# ML estimates for real and hypothetical materials

compound & space group & case & theory & remark & result \\
\hline
Na3Ag3W2O6F6 & R-3 & As on O's site & ML-r2SCAN with HSE06 band edges & further charges may be stable & (1-/0) charge transition level above the VBM 2.0 eV \\
RbY(SeO4)2 & I-4, No. 82 & (100)-oriented surface, from the bulk band edges & ML-HSE06 & - & ionization energy 9.2 eV \\
Y2O3-Al2O3-TiO2 glass (38.7 mol% TiO2 and 22.6 mol% Al2O3, balance Y2O3) & - & - & ML-r²SCAN & a learned potential made the glass & total dielectric constant (electronic + ionic) 18 \\
Ta(110) with a cubic TaN(100) overlayer & - & - & ML-r2SCAN+rVV10 & this method failed a lab check & W_sep 3.8 J/m² \\
Ni2Rh2Zn & C2/m & - & ML-r²SCAN & - & shear modulus 82 GPa \\
1L-BiOCl/ZrN(100) interface & - & - & ML-r2SCAN+rVV10 & - & rigid work of separation 1.0 J/m² \\
Zr0.5Hf0.5OxNy glass (N/(N+O) = 0.5) & - & - & ML-r2SCAN with HSE06's shift & a learned potential made the glass; this method failed a lab check & estimated Tauc optical gap 3.1 eV \\
Ti2SiO & C2/c, No. 15 & - & ML-r²SCAN & - & intrinsic resistivity at 300 K 50 μΩ-cm \\
Ba2Cu3O4Br2 & P-3m1, No. 164 & evaluated at temperature T = 300 K & ML-r²SCAN & - & monoisotopic lattice thermal conductivity 2.4 W/(m K) \\
K24Ir8O33 & Amm2 & - & ML-r2SCAN+U & - & heat of formation -1.4 eV/atom \\
monolayer ZrSe2 on Os(0001) & - & - & ML-r2SCAN+rVV10 with HSE06 band edges & this method failed a lab check & n-SBH 0.4 eV \\
YIr4B4 & P42/nmc, No. 137 & B diffusion via vacancies, path: the easiest & ML-r2SCAN on a learned potential's paths & - & barrier height for migration 2.0 eV \\
Fm-3m PtSn2(110) on I41/amd TiO2(112) & - & - & ML-r2SCAN+rVV10 with HSE06 band edges & this method failed a lab check & n-SBH 0.2 eV \\
Ba2CaTeC3 & P-1, No. 2 & - & ML-HSE06 & - & high-frequency dielectric constant 5.8 \\
Cu2OsPt & R-3m, No. 166 & (10-14)-oriented surface & ML-r²SCAN & - & surface energy γ 1.9 J/m² \\
monoclinic HfO2(111) with a LiF(100) overlayer & - & - & ML-r2SCAN+rVV10 & this method failed a lab check & W_sep 0.7 J/m² \\
Cu2InAlTe4 & I-4 & Sb on Te's site, in the growth that favours it most & ML-r2SCAN+rVV10 with HSE06 band edges & further charges may be stable & energy of defect formation with the Fermi level at the gap centre 0.5 eV \\
LuFeF6 & R-3 & - & ML-r2SCAN+U & - & bulk elastic modulus 16 GPa \\
1L-WSe2/RuAl(110) interface & - & - & ML-r2SCAN+rVV10 & - & rigid work of separation 1.2 J/m² \\
Lu5Si3 on Si(111), with segregated H & - & - & ML-r²SCAN & - & interfacial energy per unit area (γ_int) 0.6 J/m² \\
a-TiZnO3/Ge & - & - & ML-r2SCAN with hybrid band edges & a learned potential made the glass; this method failed a lab check & conduction-edge offset (TiZnO3 minus Ge) 1.6 eV \\
SrPd2Ag2Al & C2221, No. 20 & - & ML-r²SCAN & - & Drude plasma frequency 4.6 eV \\
Mg4Al & I4/m, No. 87 & - & ML-r²SCAN & - & Drude plasma frequency 7.7 eV \\
ordered CuInSe1.5S0.5 & C2, No. 5 & Os at the Cu position (OsCu), under the most favorable growth conditions for the defect & ML-r2SCAN with HSE06 band edges & further charges may be stable & energy of defect formation with the Fermi level at the gap centre 2.7 eV \\